# A fitted model's guesses for real and hypothetical materials (not calculations)

When Sr3VSb3 (C2/m) is calculated with ML-r²SCAN, the predicted band gap Eg is 0.04 eV.
We ran ML-r²SCAN+rVV10 on a-Si-Al-Na-La-O (cation ratio Si:Al:Na:La = 47:23:15:15) (remark: a learned potential made the glass) and found that its volumetric mass density is 3.20 g/cc.